Crystal; Space group; Functional; Elastic constant (C44) [GPa]
MgY2Zn6; P6/mmm; ML-DFT-r2SCAN; 43.4
In6Ga4Ca; I-42m; ML-DFT-r2SCAN; 8.6